According to ML-HSE, aluminum-site manganese in Al3O3N (R-3m) (remark: further charges may be stable) has a transition level above valence band (0/-1) of 2.87 eV.

According to ML-DD-RSH-CAM, N on O's site in PrOBr (P4/nmm) (remark: further charges may be stable; 4f levels left out) has a transition level above valence band (0/-1) of 2.45 eV.